Calculated results with some random noise added

| crystal | space group | case | functional | remark | result |
|---|---|---|---|---|---|
| IGZO (InGaZnO₄) | No. 10 | Li atom occupying a Zn lattice site complexed with a N atom occupying an O lattice site, ordered alloy structure | approximate HSE06 | - | pair binding energy (Li_Zn′ + N_O× → (Li_Zn–N_O)′, energy cost of separating the pair) -0.43 eV |
| hexagonal lanthanum oxide | - | Si atom occupying a La lattice site complexed with an Y atom occupying a La lattice site | approximate HSE06 | Si_La–Y_La(-1) has rearranged away from the named sites; the host may rearrange around Si_La–Y_La(-1) | pair binding energy (Si_La′ + Y_La× → (Si_La–Y_La)′, energy cost of separating the pair) 0.38 eV |
| α-quartz SiO2 | P3221 | Ga on Si's site next to interstitial Cu | approximate HSE06 | - | pair binding energy (Ga_Si′ + Cuᵢ• → (Ga_Si–Cuᵢ)×, energy cost of separating the pair) 1.29 eV |
| sinoite (disilicon dinitride oxide) | - | F atom occupying an O lattice site complexed with a Si monovacancy | approximate HSE06 | F_O–v_Si(-3) may not be converged; the host may rearrange around v_Si(-2); v_Si can rearrange into a lower defect | pair binding energy (F_O′ + V_Si′′ → (F_O–V_Si)′′′, energy cost of separating the pair) 5.46 eV |
| c-boron nitride | - | Be atom occupying a B lattice site complexed with H in an interstitial position | approximate HSE06 | - | pair binding energy (Be_B′ + Hᵢ′ → (Be_B–Hᵢ)′′, energy cost of separating the pair) -0.42 eV |
| diamond cubic Si | Fd-3m | Bi on Si's site next to Ga on Si's site | approximate HSE06 | - | pair binding energy (neutral pair from neutral constituents, energy cost of separating the pair) 1.7 eV |
| 4H-silicon carbide | - | Al atom occupying a Si lattice site complexed with a C interstitial | approximate HSE06 | - | pair binding energy (E_F at the CBM, energy cost of separating the pair) -0.52 eV |
| bixbyite indium oxide | - | Zr atom occupying an In lattice site complexed with H in an interstitial position | approximate HSE06 | - | pair binding energy (neutral pair from neutral constituents, energy cost of separating the pair) -0.56 eV |